Estimated by a model fitted to DFT

wurtzite AlN (P63mc), Ta on Al's site next to interstitial Co by ML-HSE06 → E$_{b}$ (Ta$_{\mathrm{Al}}^{••}$ + Co$_{\mathrm{i}}^{••}$ -> (Ta$_{\mathrm{Al}}$-Co$_{\mathrm{i}}$)$^{••••}$, energy cost of separating the pair) -1.8 eV